Surrogate-model predictions

Compound; Theory; Remark; Work of separation [J/m²]
orthorhombic YGe₃(001)/cubic Mg₂Sn(110) stack; ML-estimated r2SCAN+rVV10; this method failed a lab check: work of separation; 1.18
cubic LuPd(110)/cubic YH₂(110) stack; ML-estimated r2SCAN+rVV10; -; 1.65
orthorhombic YGe(010)/tetragonal CuInSe₂(110) stack; ML-estimated r2SCAN+rVV10; this method failed a lab check: work of separation; 1.57
cubic LuPd(111)/hexagonal Hf(101̄1) stack; ML-estimated r2SCAN+rVV10; -; 3.17
TiSi₂(001) [Fddd]/β-Li₃Sb(111) stack; ML-estimated r2SCAN+rVV10; this method failed a lab check: work of separation; 1.31
F-43m YPtSb(110) on Pnnm PtO2(100); ML-estimated r2SCAN+rVV10; -; 3.64
tetragonal NbRu(101)/trigonal GeO₂(011̄1) stack; ML-estimated r2SCAN+rVV10; this method failed a lab check: work of separation; 3.31
HfO₂(010) [Pbca]/rhombohedral InBO₃(101̄1) stack; ML-estimated r2SCAN+rVV10; -; 2.13
LiCl(110)/Cr(110) interface; ML-estimated r2SCAN+rVV10; this method failed a lab check: a work of adhesion's change between two substrates; 0.75
body-centered cubic V(110)/trigonal GaAsO₄(011̄2) stack; ML-estimated r2SCAN+rVV10; this method failed a lab check: work of separation; 3.98
cubic Laves phase YNi₂(111)/rhombohedral Ba₃Nb₂O₈(0001) stack; ML-estimated r2SCAN+rVV10; this method failed a lab check: work of separation; 1.46
P63/mmc MgMoN2(10-10) on Cm ScAl3N4(010) [wurtzite (11-20)]; ML-estimated r2SCAN+rVV10; -; 1.38
hexagonal Ta₂GaC(0001)/orthorhombic RuGa₂(001) stack; ML-estimated r2SCAN+rVV10; this method failed a lab check: work of separation; 4.65
α-Al(100)/cubic Rb₃AuO(100) stack; ML-estimated r2SCAN+rVV10; this method failed a lab check: work of separation; 0.94